Rough figures, taken from calculations and perturbed at random.

For diffusion of interstitial N in Ga$_2$O$_3$ (C2/m, No. 12, β-phase, +3 charge state), the three-dimensional diffusion barrier (upper limit) at the approximate DFT (r2SCAN) level of theory is 1.92 eV.
Approximate hybrid DFT (HSE06) | O on As's site next to Si on Ga's site in zinc-blende GaAs (F-43m) | complex binding energy (neutral defects, energy cost of separating the pair) | 0.9 eV
Applied to the B–Al complex (B$_{C}$–Al$_{Si}$) in beta-SiC (remark: Al_Si(0) may not be converged), approximate hybrid DFT (HSE06) gives the complex binding energy (neutral defects, energy cost of separating the pair) as about 1.3 eV.
The predicted electron barrier height for orthorhombic FeAl$_6$(001)/cubic BaSnO$_3$(110) (remark: this method failed a lab check: a barrier's change between two metals on one substrate), using approximate r2SCAN+rVV10 with HSE06 band edges, is about -0.7 eV.
[approximate r2SCAN (Ansatz, on VASP's structure)] The impurity segregation energy from the bulk for S-doped a-Ti$_{0.50}$Si$_{0.50}$/Si contact sample 13 (dopant on Si site 2, layer 1, coordination: 2 Ti + 3 Si) is -1.38 eV.
As for a Σ11(113) grain boundary in Rh with N at interstitial site 1 (2-fold supercell), the grain boundary segregation energy per defect with approximate r2SCAN (Ansatz, on a learned potential's structure, mesh ang: 48) comes out at -0.4 eV.
Property: complex binding energy ((Cl$_{C}$-N$_{i}$)$^{0}$ formed from Cl$_{C}^{1+}$ + N$_{i}^{1-}$, energy cost of separating the pair); system: Cl on C's site next to interstitial N in 4H-SiC (P63mc) (remark: N_i can rearrange into a lower defect); approximate DFT (r2SCAN) value: 2.6 eV.
With the approximate PBE0 functional, the complex binding energy ((F$_{O}$-V$_{O}$)$^{2+}$ formed from F$_{O}^{1+}$ + V$_{O}^{1+}$, energy cost of separating the pair) for the vacancy–F complex (V$_{O}$–F$_{O}$) in HfZrO$_4$ (Pc, No. 7, ordered alloy) works out to -0.16 eV.
The table lists the approximate r2SCAN+rVV10 with HSE06 band edges VBO (GeSe relative to Y$_3$TaO$_7$) for orthorhombic GeSe(001) grown on orthorhombic Y$_3$TaO$_7$(100) as about 3.73 eV.
For reference, the approximate DFT (r2SCAN) migration energy barrier along the [0 0 1] direction for diffusion of interstitial Cr in SiO$_2$ (P3$_2$21, No. 154, α-quartz, neutral, unpaired electrons: 4) is 1.0 eV.
Checked the approximate HSE06 with spin–orbit coupling CBO (In$_{0.1875}$Ga$_{0.8125}$As$_{0.75}$Sb$_{0.25}$ relative to In$_{0.0625}$Al$_{0.9375}$As$_{0.4375}$Sb$_{0.5625}$) for the In$_{0.0625}$Al$_{0.9375}$As$_{0.4375}$Sb$_{0.5625}$/In$_{0.1875}$Ga$_{0.8125}$As$_{0.75}$Sb$_{0.25}$ heterojunction on a (001) InP substrate and got -0.54 eV.
In the case of a film of amorphous Dy$_{0.9}$Zr$_{0.1}$O$_{1.55}$ on InSb (remark: a learned potential made the glass; this method failed its lab check; 4f levels left out), the conduction-band offset ΔE$_c$ (Dy$_{0.9}$Zr$_{0.1}$O$_{1.55}$ minus InSb) from approximate r2SCAN with hybrid band edges is 2.95 eV.
The energy of the highest saddle point for an impurity jump that approximate DFT (r2SCAN) assigns to diffusion of the Ge$_{C}$-V$_{C}$ complex in C (Fd$\bar{3}$m, No. 227, diamond-cubic, -2 charge state) is 8.57 eV.
The approximate hybrid DFT (HSE06) data give the E(impurity at interface) − E(impurity in bulk Si) for Te_Si at the GaP/Si(001) heterointerface (1.69×10¹⁴ cm⁻²) as about -0.20 eV.
Note on the Hf–C complex (Hf$_{In}$–C$_{O}$) in c-In$_2$O$_3$: complex binding energy (neutral defects, energy cost of separating the pair) with approximate hybrid DFT (HSE06) is -0.62 eV.
The short answer is that the approximate r2SCAN (VASP, relaxed) change in n-type Schottky barrier height for S_Si at the a-Ti$_{0.50}$Si$_{0.50}$/Si interface (wide sample 4, layer 1, site 6, nearest neighbors: 4 Ti, 3 Si) is about 0.15 eV.
